Surrogate-model predictions

Q: What does surrogate HSE06 give for Co migration by the interstitial mechanism in ZrO2 (P21/c) (monoclinic, charge +1)?
A: The migration barrier is 2.78 eV.

Q: What does ML-estimated HSE06 give for a chlorine–phosphorus defect pair (Cl_O–P_Zr) in tetragonal ZrSiO4 (I41/amd, no. 141)?
A: The Eb (Cl_O[-1] + P_Zr[-1] -> (Cl_O–P_Zr)[-2], energy cost of separating the pair) is 2.57 eV.

Task: estimate the ML-predicted HSE06 result for an indium–carbon defect pair (In_C–C_i) in 4H-SiC (P63mc, no. 186) (remark: shallow levels aren't counted).
Answer: (+3/+2) thermodynamic transition level below the conduction band edge 2.6 eV

Task: estimate the estimated HSE06 result for carbon diffusing interstitially in bixbyite In2O3 (net charge 0).
Answer: migration barrier 2.28 eV

Task: estimate the ML-estimated HSE06 result for Ca on Sn's site next to N on O's site in rutile SnO2 (P42/mnm).
Answer: Eb (Ca_Sn[-1] + N_O[+2] -> (Ca_Sn–N_O)[+1], energy cost of separating the pair) 3.29 eV

Task: estimate the ML-predicted HSE06 result for Nb on Ti's site next to Si on Ti's site in anatase TiO2 (I41/amd).
Answer: Eb (Fermi level at the host's own trapped hole's level, energy cost of separating the pair) 0.01 eV

Q: What does ML-predicted HSE06 give for Ga on Si's site next to interstitial vanadium (V, which isn't a vacancy) in diamond cubic Si (Fd-3m)?
A: The Eb (neutral defects, energy cost of separating the pair) is 1.64 eV.

Task: estimate the ML-predicted HSE06 result for a chlorine–sulfur defect pair (Cl_O–S_O) in rutile GeO2.
Answer: Eb (Cl_O[+1] + S_O[0] -> (Cl_O–S_O)[+1], energy cost of separating the pair) 0.19 eV

Q: What does ML-predicted HSE06 give for a copper–vacancy defect pair (Cu_Hf–V_O) in monoclinic HfO2 (P21/c, no. 14) (remark: shallow levels aren't counted)?
A: The (+2/+1) thermodynamic transition level above the valence band edge is 0.45 eV.

Q: What does estimated HSE06 give for a titanium–chlorine defect pair (Ti_Al–Cl_i) in w-AlN?
A: The Eb (Ti_Al[0] + Cl_i[-1] -> (Ti_Al–Cl_i)[-1], energy cost of separating the pair) is 0.95 eV.

Task: estimate the ML-predicted HSE06 result for a fluorine–nitrogen defect pair (F_i–N_i) in wurtzite GaN (P63mc, no. 186).
Answer: Eb (F_i[-1] + N_i[0] -> (F_i–N_i)[-1], energy cost of separating the pair) 0.58 eV

Task: estimate the surrogate HSE06 result for diffusion of oxygen-site silicon via oxygen vacancies in β-Ga2O3 (net charge 0).
Answer: migration barrier 2.85 eV

Task: estimate the estimated r2SCAN result for P migration by the vacancy mechanism in Rh (Fm-3m) (fcc, on Rh's site, paired with a vacancy of Rh).
Answer: migration barrier 1.26 eV

Task: estimate the surrogate HSE06 result for a sodium–tin defect pair (Na_In–Sn_In) in monoclinic indium gallium zinc oxide (InGaZnO4) (P2/m, no. 10) (an ordered alloy) (remark: shallow levels aren't counted).
Answer: (+1/0) thermodynamic transition level above the valence band edge 0.26 eV

Q: What does ML-predicted r2SCAN give for diffusion of nickel-site sulfur via nickel vacancies in fcc Ni?
A: The migration barrier is 1.19 eV.

Q: What does ML-predicted HSE06 give for a lithium–magnesium defect pair (Li_Zr–Mg_Hf) in monoclinic ordered Hf0.5Zr0.5O2 (Pc, no. 7) (an ordered alloy)?
A: The Eb (Li_Zr[0] + Mg_Hf[0] -> (Li_Zr–Mg_Hf)[0], energy cost of separating the pair) is 1.53 eV.